These calculated values have been blurred a little, so none is exact.

For the unrelaxed work of separation of a-Al2O3 with a crystalline Cr3Pt metal gate, with 4.5 interfacial O atoms per nm² (remark: a learned potential made the glass), approximate r2SCAN yields about 1.7 J/m².
With the approximate r2SCAN functional, the unrelaxed work of separation for a-Al2O3 with a crystalline NbWC2 metal gate, with 7 interfacial O atoms per nm² (remark: a learned potential made the glass) works out to about 1.9 J/m².
For crystalline W3Ta on amorphous Al2O3 (remark: a learned potential made the glass), approximate r2SCAN gives the unrelaxed work of separation as 2.96 J/m².
The table lists the approximate r2SCAN unrelaxed work of separation for crystalline Rh on amorphous HfO2 with 2 O/nm² between them (remark: a learned potential made the glass) as 1.9 J/m².
The table lists the approximate r²SCAN+rVV10 unrelaxed work of separation for monolayer PtS2 on Ta2Se as 0.19 J/m².
Evaluating the unrelaxed work of separation for crystalline Re3Al on amorphous ZrO2 with 4.5 O/nm² between them (remark: a learned potential made the glass) with approximate r2SCAN gives about 2.13 J/m².
For the unrelaxed work of separation of Cd3V on amorphous SiO2 (remark: a learned potential made the glass), approximate r2SCAN yields 0.1 J/m².
